1. (010) CsGdO₃Zn surface (Cmcm): ML-r2SCAN meta-GGA surface energy 0.31 J/m2